Surrogate-model predictions

Q: What does ML-r2SCAN+rVV10 give for HfH2(101) grown on TaVO5(100) (remark: this method failed a lab check: work of separation)?
A: The work of interfacial separation is 1.4 J/m^2.

Q: What does ML-r2SCAN+rVV10 give for R-3 Pd20Te7(01-12) on Fm-3m Ir(100)?
A: The work of interfacial separation is 3.5 J/m^2.

Task: estimate the ML-r2SCAN+rVV10 result for Cmcm CaAg(111) on P42/nmc HfO2(101) (remark: this method failed a lab check: work of separation).
Answer: work of interfacial separation 1.1 J/m^2

Task: estimate the ML-r2SCAN+rVV10 result for Fm-3m Au(110) on Fm-3m NaF(100) (remark: this method failed a lab check: work of separation).
Answer: work of interfacial separation 0.4 J/m^2

Task: estimate the ML-r2SCAN+rVV10 result for Ti2O(01-11) grown on cubic CdS(110) (remark: this method failed a lab check: work of separation).
Answer: work of interfacial separation 1.8 J/m^2

Task: estimate the ML-r2SCAN+rVV10 result for Cu2SnTe3(010) grown on Nb3Au(110).
Answer: work of interfacial separation 2.7 J/m^2

Task: estimate the ML-r2SCAN+rVV10 result for P42/mnm IrO2(101) on P6/mmm La10Si8O3(10-10).
Answer: work of interfacial separation 3.6 J/m^2

Task: estimate the ML-r2SCAN+rVV10 result for CdSiAs2(110) grown on MgMoO4(110).
Answer: work of interfacial separation 0.4 J/m^2